Values estimated by a neural network.

* amorphous Co63Sc26Si11 oxide: ML-r2SCAN+rVV10 (remark: a learned potential made the glass) per-atom formation energy -2.47 eV atom⁻¹